Surrogate-model predictions

4H-SiC, substitutional beryllium on the carbon sublattice next to magnesium substituting for silicon by ML-estimated HSE06 -> charge-neutral pair binding energy 2.06 eV